Learned estimates of DFT results (not first-principles results):

We ran ML-r²SCAN on orthorhombic Ba3Pb13 (#38) and found that its product of resistivity and electron mean free path along the least favourable axis is 34.6 ×10⁻¹⁶ Ω m².
We ran ML-r2SCAN+rVV10 on trigonal Ba2MgTe3 (#164) and found that its E(VB) − E(VB−1) is 0.048 eV.